Surrogate-model predictions

formula & symmetry & case & method & remark & result \\
\hline
wurtzite AlN & - & C_Al-V_N pair & estimated HSE06 & - & binding energy (positive if they attract) (C_Al(+1) + v_N(+1) → C_Al–v_N(+2)) 1.15 eV \\
rock-salt MgO & - & Cu_i defect as a nearest neighbour of an extra Na atom between lattice sites & ML-HSE06 & shallow levels aren't counted & +3/+2 thermodynamic level (from VBM) 2 eV \\
β-Ga2O3 & - & complex formed by a Ga self-interstitial and vanadium in an interstitial position & ML-estimated hybrid DFT (HSE06) & shallow levels aren't counted & E_c − ε(4+/3+) 1.45 eV \\
monoclinic HfO2 & - & Cd replacing a Hf atom beside Ba in place of one Hf atom & estimated HSE06 & shallow levels aren't counted & (+1/0) level measured from the valence band maximum 0.57 eV \\
Rh & Fm-3m & Sc migration by the vacancy mechanism, fcc, on Rh's site, paired with a vacancy of Rh & ML-predicted r2SCAN & - & long-range migration barrier 1.89 eV \\
zinc-blende AlAs & - & F_i defect in the first coordination shell of Be at a site normally held by Al & estimated HSE06 & - & binding energy (positive if they attract) (Be_Al(-1) + F_i(+1) → Be_Al–F_i(0)) 0.77 eV \\
BN & F-43m & single Zn atom replacing B as a nearest neighbour of an empty B lattice site & ML-predicted HSE06 & - & fixed-charge binding energy for Zn_B(-1) + v_B(-2) → Zn_B–v_B(-3) -0.48 eV \\
4H-silicon carbide & - & vanadium incorporated on the silicon sublattice next to vanadium incorporated on the silicon sublattice & ML-HSE06 & - & association energy (neutral pair from neutral constituents, energy released on pairing) 0.48 eV \\
rhombohedral LaAlO3 & R-3c & Li on the Al sublattice adjacent to a single N interstitial & ML-estimated HSE06 & shallow levels aren't counted & +4/+3 thermodynamic level (from VBM) 0.01 eV \\
cubic Sc2O3 & Ia-3 & complex of B replacing a Sc atom and Mg replacing a Sc atom & surrogate HSE06 & shallow levels aren't counted & E_C − ε(0/-1) 4.59 eV \\
cubic Y2O3 & - & nearest-neighbour pair of a single N atom replacing O and Zn substituting for Y & ML-HSE06 & shallow levels aren't counted & -1/-2 thermodynamic level (from VBM) 3.04 eV \\
cubic In2O3 & - & Sb on In's site next to interstitial O & ML-HSE06 & shallow levels aren't counted & +2/0 level, VBM-referenced 1.6 eV \\
HfZrO4 & Pc & Ta on Hf's site next to interstitial F, an ordered alloy & surrogate HSE06 & - & binding energy (positive if they attract) (Ta_Hf(+1) + F_i(+1) → Ta_Hf–F_i(+2)) -0.17 eV \\
θ-Al2O3 & - & -2 state of the Ni_Al-V_Al pair & estimated HSE06 & - & hopping barrier for long-range diffusion 2.83 eV \\
tetragonal SrTiO3 & - & Te on O's site next to interstitial F & ML-HSE06 & - & association energy for Te_O(+4) + F_i(-1) → Te_O–F_i(+3) 1.01 eV \\
α-GaN & - & tungsten on the gallium site paired with tungsten at a gallium site & estimated HSE06 & shallow levels aren't counted & transition level above valence band (+1/0) 2.76 eV \\
cuprite Cu2O & - & complex of a Ba_Cu substitution and Ga in place of one O atom & ML-HSE06 & - & reaction energy gain for Ba_Cu(+1) + Ga_O(-1) → Ba_Cu–Ga_O(0) 0.87 eV \\
rutile TiO2 & P42/mnm & Br on O's site next to interstitial Mn & ML-estimated HSE06 & - & fixed-charge binding energy (q = +7) -0.56 eV \\
alpha-quartz SiO2 & P3221 & Nb on Si's site next to interstitial F & surrogate HSE06 & - & binding energy for Nb_Si(-1) + F_i(-1) → Nb_Si–F_i(-2) -0.03 eV \\
Y3Al5O12 & - & Ga interstitial in the -1 charge state, garnet & ML-estimated r2SCAN & - & kinetic barrier to long-range diffusion 0.66 eV \\
wurtzite ZnO & - & P_O-C_i pair & estimated HSE06 & shallow levels aren't counted & ε(+3/+2) measured down from the conduction band edge 2.16 eV \\
HfSiO4 & I41/amd & iron substituting for hafnium beside substitutional carbon on the silicon sublattice & surrogate HSE06 & shallow levels aren't counted & location of ε(-1/-2) above the valence band edge 4.21 eV \\
β-Si3N4 & P63/m & As on N's site next to Mg on Si's site & ML-predicted HSE06 & shallow levels aren't counted & E_C − ε(+2/+1) 4.39 eV \\
CaF2 & - & Ni_i^+1, fluorite-type & ML-estimated r2SCAN & - & rate-limiting migration barrier 1.52 eV \\